Estimates, from a fitted model

# ML-estimated band gap [electron volts]; ML-estimated formation enthalpy [eV/atom]; ML-estimated thermal conductivity [W/mK]; ML-estimated Debye θ [kelvins]; ML-estimated static dielectric constant
Ba2CaS0.7W0.3O6: 3.7, -2.89, 1.86, 382, 15.0
Sr0.94Ba0.06F2: 10.7, -4.23, 5.0, 368, 6.6
CuDy2KS4: 2.0, -1.89, 1.66, 278, 12.6
La0.94Ce0.06BiFe2O6: 2.1, -2.18, 2.76, 388, 44.8
Al0.8Ga0.2N: 5.3, -1.47, 27.3, 846, 9.2
Bi0.7In0.3Te2Tl: 0.25, -0.28, 0.58, 152, 121
KAg5Te3 (space group P42/mnm): 0.62, -0.33, 0.206, 141, 16.1
Tl2SnTa2S6: 0.9, -0.82, 0.80, 187, 58
Al1.92B0.08O3: 8.0, -3.43, 8.0, 851, 8.1
Lu2Ba3SeO9: 3.8, -2.98, 2.68, 416, 16.5
Tl3LiSiS4: 2.3, -0.75, 0.51, 156, 24.8
CoNaLi3Sb2: 0.58, -0.48, 1.40, 229, 18.5
V3Cr2Cs2S9: 0.64, -1.15, 1.18, 242, 11.3
Tl4CuBr6 (space group P4/mnc): 1.8, -0.79, 0.412, 106, 15.9
Dy2S2.4Se0.6: 2.5, -2.33, 1.96, 270, 15.4
Ag3Er2TeH7: 1.9, -0.38, 1.42, 259, 15.9